Estimates, from a fitted model

Columns: ML-estimated elastic constant C11 [GPa]; ML-estimated melting point [K]; ML-estimated energy of formation [eV atom⁻¹]; ML-estimated polycrystalline bulk modulus [GPa]; ML-estimated Debye temperature Θ_D [K]
Nd3HoTa2O11 257 2400 -3.63 148 410
Hf9Co0.01Ni0.99Mo4O0.84 231 1900 -0.47 153 250
LaB5.97O0.03 460 3000 -0.56 174 740
gallium sulfide (GaS3) 51 850 -0.60 23.3 250
Cu0.96Au0.04 intermetallic 175 1300 -0.01 145 330
CePdPt5 277 2000 -0.60 193 260
Pt2Ho2O7 pyrochlore 363 2100 -2.24 221 400
Mg0.96Mn0.04O2H2 156 1000 -1.89 41.3 570
GeSb2 (P6422) 66 780 -0.02 38.2 220
Co0.3Cu0.7 intermetallic 218 1200 0.07 147 360
SrCr intermetallic 41.4 1100 0.18 23.8 180
PbTi2SO8 165 1300 -2.39 83 380
Ce3As4Ge13 136 1100 -0.44 73 280
cubic Rb0.97Cs0.03 intermetallic (Im-3m) 3.33 310 -0.01 2.42 55
potassium manganese gallium fluoride (KMnGaF6) 109 1100 -3.01 57 360